# ML estimates (not first-principles results)

CdAsP (No. 24) by ML-r²SCAN → ion-clamped dielectric constant (r²SCAN) 11
Co3As (Fm-3m) by ML-r²SCAN → bulk modulus 189 GPa